monolayer HfSe2 on TiS2 by ML-r2SCAN+rVV10 with HSE06 band edges (remark: this method failed a lab check) → electron barrier 1.03 eV